Neural-network predictions (not first-principles results)

Compound	Symmetry	System	Theory	Formation energy E_f [eV]
CaTi2TeO8	C2/m	neutral Ca vacancy, Ca-rich	ML-DFT-r2SCAN	11.04